# Predictions of a model fitted to DFT for possibly hypothetical materials

With ML-DFT-r2SCAN, we obtain for BaFe2Pb2O13 [P-3m1] (temperature: 300) an isotropic average of the lattice thermal conductivity tensor at room temperature without isotopic disorder (phonon Boltzmann equation, r2SCAN meta-GGA) of 2.0 W/m-K.

Calculations on LaSb3Ge3Se9S3 [#161] with ML-DFT-r2SCAN yield an isotropic average of the lattice thermal conductivity tensor at room temperature without isotopic disorder (phonon Boltzmann equation, r2SCAN meta-GGA) of 0.5 W/m-K.

Calculations on SrLa2B10O19 [#5] (at 300 K) with ML-DFT-r2SCAN yield a lattice thermal conductivity κ_pure of isotopically pure material of 5 W/m-K.

Calculations on cadmium chromium sulfide [#227] (at 300 K) with ML-DFT-r2SCAN yield a lattice thermal conductivity κ_pure of isotopically pure material of 14 W/m-K.

Calculations on tribarium diantimonide [#206] with ML-DFT-r2SCAN yield an isotropic average of the lattice thermal conductivity tensor at room temperature without isotopic disorder (phonon Boltzmann equation, r2SCAN meta-GGA) of 1.1 W/m-K.

With ML-DFT-r2SCAN, we obtain for KPrPdO3 (potassium praseodymium palladium oxide) [#12] (at 300 K) a lattice thermal conductivity κ_pure of isotopically pure material of 4 W/m-K.

Calculations on CeGdCoPb2O9 [#58] (at 300 K) with ML-DFT-r2SCAN yield a lattice thermal conductivity κ_pure of isotopically pure material of 3 W/m-K.

Calculations on Na2Li3Al5Se4S6 [#115] with ML-DFT-r2SCAN yield an isotropic average of the lattice thermal conductivity tensor at room temperature without isotopic disorder (phonon Boltzmann equation, r2SCAN meta-GGA) of 7 W/m-K.

With ML-DFT-r2SCAN, we obtain for AuFeS2 [P-4m2] an isotropic average of the lattice thermal conductivity tensor at room temperature without isotopic disorder (phonon Boltzmann equation, r2SCAN meta-GGA) of 2.2 W/m-K.

Calculations on LiBi2RuO6 (lithium bismuth ruthenium oxide) [#14] (at 300 K) with ML-DFT-r2SCAN yield a lattice thermal conductivity κ_pure of isotopically pure material of 1.7 W/m-K.

Calculations on NaMg2V3O10 (sodium magnesium vanadium oxide) [#2] (temperature: 300) with ML-DFT-r2SCAN yield an isotropic average of the lattice thermal conductivity tensor at room temperature without isotopic disorder (phonon Boltzmann equation, r2SCAN meta-GGA) of 2.3 W/m-K.

Calculations on Ca2CdSe3 [Pnma] with ML-r²SCAN+rVV10 yield an isotropic average of the lattice thermal conductivity tensor at room temperature without isotopic disorder (phonon Boltzmann equation, r2SCAN meta-GGA) of 1.2 W/m-K.

Calculations on CsTlZrF6 (cesium thallium zirconium fluoride) [#149] (at 300 K) with ML-DFT-r2SCAN yield a lattice thermal conductivity κ_pure of isotopically pure material of 0.5 W/m-K.

Calculations on Sn2TeIr2S4 [#68] (at 300 K) with ML-r²SCAN+rVV10 yield a lattice thermal conductivity κ_pure of isotopically pure material of 7 W/m-K.

Calculations on CaTaNbSe4 (calcium tantalum niobium selenide) [#57] (temperature: 300) with ML-DFT-r2SCAN yield an isotropic average of the lattice thermal conductivity tensor at room temperature without isotopic disorder (phonon Boltzmann equation, r2SCAN meta-GGA) of 6 W/m-K.

With ML-DFT-r2SCAN, we obtain for Ba3Sr3Cr7O16 (barium strontium chromium oxide) [#220] (at 300 K) a lattice thermal conductivity κ_pure of isotopically pure material of 2.3 W/m-K.

Calculations on Ca2NI [R-3m] (at 300 K) with ML-DFT-r2SCAN yield a lattice thermal conductivity κ_pure of isotopically pure material of 4 W/m-K.

With ML-DFT-r2SCAN, we obtain for Mn9As2Se6 [#25] (at 300 K) a lattice thermal conductivity κ_pure of isotopically pure material of 1.9 W/m-K.

Calculations on Li2Sb2W3O15 [#150] (at 300 K) with ML-DFT-r2SCAN yield a lattice thermal conductivity κ_pure of isotopically pure material of 3.0 W/m-K.

With ML-DFT-r2SCAN, we obtain for La2HfO5 (lanthanum hafnium oxide) [#62] (temperature: 300) an isotropic average of the lattice thermal conductivity tensor at room temperature without isotopic disorder (phonon Boltzmann equation, r2SCAN meta-GGA) of 4 W/m-K.

Calculations on Mn3Cr2Ge3O12 [#2] (at 300 K) with ML-r²SCAN+U yield a lattice thermal conductivity κ_pure of isotopically pure material of 3 W/m-K.

Calculations on Ba7Mo4O19 (barium molybdenum oxide) [#12] with ML-DFT-r2SCAN yield an isotropic average of the lattice thermal conductivity tensor at room temperature without isotopic disorder (phonon Boltzmann equation, r2SCAN meta-GGA) of 0.9 W/m-K.

Calculations on Ga4SiC4 [P63mc] with ML-DFT-r2SCAN yield an isotropic average of the lattice thermal conductivity tensor at room temperature without isotopic disorder (phonon Boltzmann equation, r2SCAN meta-GGA) of 23 W/m-K.

Calculations on Ba3Si2SnN6 [P-1] (at 300 K) with ML-DFT-r2SCAN yield a lattice thermal conductivity κ_pure of isotopically pure material of 2.5 W/m-K.